Crystal & Symmetry & System & Method & Vacuum work function [eV] \\
\hline
Ba3Ga4CuPtAu9 (11-21) surface & No. 194 & - & ML-r2SCAN & 3.6 \\
Cu2Ac2As3 & Cmcm & (112) surface & ML-r2SCAN & 3.5 \\
Ta7W5 (001) surface & No. 123 & - & ML-r2SCAN & 4.0 \\
AuGe4 (010) surface & No. 68 & - & ML-r2SCAN & 4.6 \\